# Properties predicted by machine learning

We ran ML-r2SCAN, quasi-harmonic to first order on La$_{10}$VNiAg$_{4}$Ru$_{4}$ [P1, no. 1] and found that its mean linear thermal expansion at 300 K by r2SCAN is 11 10⁻⁶/K.

When Y$_{2}$Au on top of Si(110), with Sr segregation is calculated with ML-r2SCAN, the interface energy is -0.2 J/m².

When Cd$_{4}$TeSe$_{3}$ [I$\bar{4}$2m, no. 121] is calculated with ML-r2SCAN+rVV10, the mean lattice thermal conductivity with one isotope of each element at 300 K by the Boltzmann equation in r2SCAN is 4 W/(m K).

We ran ML-r2SCAN with HSE06 band edges on Au3Cu on InGaAs2(001) (remark: this method failed a lab check) and found that its electron barrier is 0.1 eV.

We ran ML-r2SCAN+rVV10 with HSE06 band edges on the single-layer SnSe$_{2}$/NiSi$_{2}$(110) interface (remark: this method failed a lab check) and found that its electron barrier is 0.1 eV.

When intermetallic Li$_{9}$GdHg$_{3}$Ru$_{51}$ [R$\bar{3}$m, no. 166] is calculated with ML-r2SCAN, the plasma frequency is 3.5 eV.

We ran ML-HSE06 on Fr$_{9}$Rb$_{6}$Ge$_{5}$F$_{25}$ [P4mm, no. 99] and found that its estimated band gap is 4.5 eV.

We ran an ML model of a learned potential on amorphous Si11Ge11Ga6Te72 and found that its density is 5.0 g/cm³.